Machine-learning estimates, not calculations

Calculations on bcc Cr(110) on top of rhombohedral Ca$_2$PI(10-14) with ML-predicted r2SCAN+rVV10 (remark: this method failed a lab check: work of separation) yield a work of separation of 1.6 J/m². Calculations on cubic SrPd$_2$(110) on top of orthorhombic Ca$_2$SnO$_4$(101) with ML-predicted r2SCAN+rVV10 (remark: this method failed a lab check: work of separation) yield a work of separation of 1.53 J/m². Calculations on monoclinic CuAl(11-2) on top of cubic BaF$_2$(110) with ML-predicted r2SCAN+rVV10 (remark: this method failed a lab check: work of separation) yield a work of separation of 0.87 J/m². Calculations on orthorhombic Ag$_3$Sn(021) on top of hexagonal YB$_2$(10-10) with ML-predicted r2SCAN+rVV10 yield a work of separation of 2.4 J/m². Calculations on cubic YH$_2$(110) on top of orthorhombic ZnSiN$_2$(010) with ML-predicted r2SCAN+rVV10 (remark: this method failed a lab check: work of separation) yield a work of separation of 1.75 J/m². With ML-predicted r2SCAN+rVV10, we obtain for layered antiperovskite Na$_4$OI$_2$(001) on top of antifluorite Mg$_2$Si(110) a work of separation of 0.19 J/m². With ML-predicted r2SCAN+rVV10, we obtain for cubic RbH(110) on top of tetragonal Cu$_2$HgSiTe$_4$(001) a work of separation of 0.89 J/m². With ML-predicted r2SCAN+rVV10, we obtain for L12 Ni$_3$Si(100) on top of monoclinic Hf$_2$Te(001) a work of separation of 2.75 J/m². With ML-predicted r2SCAN+rVV10, we obtain for wurtz-stannite Cu$_2$MgSiS$_4$(010) on top of wurtz-stannite Cu$_2$ZnSiS$_4$(010) a work of separation of 0.85 J/m². With ML-predicted r2SCAN+rVV10, we obtain for fcc Au(111) on top of orthorhombic Pd$_3$Te$_2$(110) a work of separation of 1.81 J/m². Calculations on bcc Mo(100) on top of orthorhombic Cs$_2$Se$_3$(010) with ML-predicted r2SCAN+rVV10 (remark: this method failed a lab check: work of separation) yield a work of separation of 2.09 J/m². With ML-predicted r2SCAN+rVV10, we obtain for orthorhombic NiGe(001) on top of tetragonal TiAl$_3$(112) a work of separation of 2.65 J/m². Calculations on hexagonal NbN(10-12) on top of cubic ScAl$_3$(110) with ML-predicted r2SCAN+rVV10 yield a work of separation of 3.37 J/m². With ML-predicted r2SCAN+rVV10, we obtain for cubic MgS(100) on top of cubic KBr(110) a work of separation of 0.26 J/m². With ML-predicted r2SCAN+rVV10, we obtain for cubic RuAl(100) on top of hexagonal YB$_2$(10-11) a work of separation of 4.95 J/m². Calculations on Fm-3m Pt(110) on Fd-3m LaRh2(111) with ML-predicted r2SCAN+rVV10 yield a work of separation of 3.89 J/m².